Machine-learning estimates, not calculations

monoclinic HfO2 (P21/c), Ti substituting for Hf and substitutional Ni on the Hf site side by side by surrogate HSE06 (remark: shallow levels aren't counted) => thermodynamic -3/-4 level above the valence band 5.29 eV
Si, C_int carrying total charge +2, diamond-cubic by estimated HSE06 => hopping barrier for long-range diffusion 0.92 eV
θ-Al2O3, P atom occupying an Al site paired with a missing Al atom by ML-estimated HSE06 => binding energy associated with P_Al(+2) + v_Al(-1) → P_Al–v_Al(+1) 1.31 eV
wurtzite GaN, Zr_Ga-N_i pair by surrogate HSE06 => E_B (neutral) 2.11 eV
4H-SiC, In substituting for Si beside a Cl_Si substitution by ML-HSE06 => binding energy with pair and constituents neutral 2.62 eV
monoclinic ZrO2, Fe_Zr substitution next to a phosphorus atom occupying an oxygen site by ML-HSE06 (remark: shallow levels aren't counted) => +6/+4 level relative to the VBM 1.43 eV
diamond, Cd in interstitial configuration in charge state 0 by ML-estimated HSE06 => migration barrier 3.6 eV
Au (Fm-3m), Re on the Au site paired with a Au vacancy, fcc by estimated r2SCAN => migration barrier 0.72 eV